Predictions of a model fitted to DFT (not simulated directly).

triclinic H$_{16}$C$_{14}$N$_{8}$O$_{11}$ [P$\bar{1}$, triclinic] was studied in ML-GW (G₀W₀@r2SCAN), where its predicted band gap equals 4.5 eV.
cubic Mg$_{4}$SSe$_{3}$ [P$\bar{4}$3m, cubic] was studied in ML-DD-RSH-CAM with spin-orbit coupling, where its predicted band gap equals 4.6 eV.
orthorhombic YDy$_{2}$GeSi$_{4}$ [Cmcm, orthorhombic] was studied in ML-HSE06 hybrid DFT (remark: 4f levels left out), where its predicted band gap equals 0.0 eV.
Within ML-HSE06 hybrid DFT, trigonal Pb$_{3}$Se$_{2}$ [P$\bar{3}$m1, trigonal] is found to have a predicted band gap of 0.0 eV.
Within ML-HSE06 hybrid DFT, rhombohedral NbNO [R$\bar{3}$m, rhombohedral] is found to have a predicted band gap of 2.5 eV.
Within ML-DD-r2SCANH with spin-orbit coupling, monoclinic C$_{6}$H$_{6}$N$_{4}$O [P2$_{1}$/c, monoclinic] is found to have a predicted band gap of 5.4 eV.
Within ML-DD-RSH-CAM, monoclinic PrSeF [P2$_{1}$/m, monoclinic] (remark: 4f levels left out) is found to have a predicted band gap of 3.3 eV.
Within an ML model of an optimally tuned hybrid with spin-orbit coupling, triclinic MgZn$_{2}$P$_{2}$ [P1, triclinic] is found to have a predicted band gap of 1.6 eV.
triclinic La$_{4}$Mg$_{32}$Ta$_{3}$Al$_{2}$Mo$_{5}$ [P$\bar{1}$, triclinic] was studied in ML-HSE06 hybrid DFT, where its predicted band gap equals 0.0 eV.
Within ML-G0W0 with spin-orbit coupling, scheelite-type potassium tetraoxorhenate(VII) is found to have a predicted band gap of 7.1 eV.
Within ML-DD-RSH-CAM with spin-orbit coupling, CsLi2Hg2BiAs2 [C2/m] is found to have a predicted band gap of 0.3 eV.
Hg3WO6 [P-421m] was studied in ML-HSE06 hybrid DFT, where its predicted band gap equals 2.4 eV.
triclinic Mg$_{7}$ZrV$_{8}$O$_{16}$ [P$\bar{1}$, triclinic] was studied in ML-HSE06 hybrid DFT, where its predicted band gap equals 1.8 eV.
Within ML-HSE06 hybrid DFT, monoclinic LaGeS$_{3}$ [P2$_{1}$/c, monoclinic] is found to have a predicted band gap of 2.9 eV.
Within ML-HSE06 hybrid DFT, monoclinic YWIr$_{2}$ [C2/m, monoclinic] is found to have a predicted band gap of 0.0 eV.
monoclinic K$_{15}$AuMo$_{8}$O$_{32}$ [C2/m, monoclinic] was studied in ML-HSE06 hybrid DFT, where its predicted band gap equals 4.0 eV.